Values estimated by a neural network for possibly hypothetical materials (not calculations).

1. Zr2B [P-6m2]: ML-r2SCAN, quasi-harmonic to first order mean linear thermal expansion at 300 K by r2SCAN 7 10⁻⁶/K
2. SrSe (strontium selenide) [Pm]: ML-DFT-r2SCAN mean linear thermal expansion at 300 K 14 ppm/K
3. Sr3Pt2Sn3 [Pmn21]: ML-DFT-r2SCAN mean linear thermal expansion at 300 K 15 ppm/K
4. Zn26GeS27 [F-43m]: ML-DFT-r2SCAN mean linear thermal expansion at 300 K 8 ppm/K